Learned estimates of DFT results for materials that may not exist (not simulated directly):

Calculations on the (11-20) surface of CaIr2C6 in R3 with ML-RPBE yield a DFT-RPBE adsorption energy E_ads of O of -0.5 eV. With ML-r²SCAN and HSE06, we obtain for MnGa2SeS3 in P1 a low-frequency dielectric constant of 8. Calculations on amorphous MgTiO3 on monolayer MoS2 with ML-r²SCAN with hybrid band edges (remark: a learned potential made the glass; this method failed a lab check) yield an electron barrier height of 1.8 eV. With ML-HSE06, we obtain for Cu3Hf2F14 in Fddd a high-frequency dielectric constant of 2.3.